Compound, Space group, Case, Method, Remark, Result
Co4Nb2O9, P-3c1, at 300 K, ML-r2SCAN+U, -, isotopically pure lattice thermal conductivity 4.5 W/m-K
PbZrBa₂O₆, Fm3̄m, "O-site vacancy, under the most favorable growth conditions for the defect", ML-r2SCAN with HSE06 band edges, further charges may be stable, formation energy with the Fermi level at midgap 1.11 eV